Machine-learning estimates for possibly hypothetical materials

ML-r2SCAN+rVV10 run on 2L-ThNBr (remark: this method failed a lab check) finished: reversible work of separation per unit interface area = 0.368 J m-2
ML-r2SCAN+rVV10 run on bilayer Np3Se4Br (remark: this method failed a lab check) finished: reversible work of separation per unit interface area = 0.357 J m-2
ML-r2SCAN+rVV10 run on 2L-Cu3Se2O6Cl2 (remark: this method failed a lab check) finished: reversible work of separation per unit interface area = 0.270 J m-2
ML-r2SCAN+rVV10 run on 2L-VSe3 (remark: this method failed a lab check) finished: reversible work of separation per unit interface area = 0.369 J m-2